# ML estimates for possibly hypothetical materials (not first-principles results)

At the ML-r2SCAN+rVV10 with HSE06 band edges level, magnesium incorporated on the sodium sublattice in B1 Na3 P2 (space group P21/c, #14) (remark: further charges may be stable) shows a (1+/0) charge transition level above the VBM of 2.05 eV.

At the ML-r2SCAN+rVV10 level, two-layer ZrNI (bulk space group 59) (remark: this method failed a lab check) shows a separation energy per unit area of 0.261 J/m².

According to ML-r2SCAN+rVV10, a Nb5Se4(110) (I4/m)/Hf(0001) (P63/mmc) junction (remark: this method failed a lab check) has a work of separation per unit area of 2.47 J/m².

At the ML-r2SCAN+rVV10 level, monolayer ZrS2 on Cr(110) shows an unrelaxed work of separation W_sep of 2.90 J/m².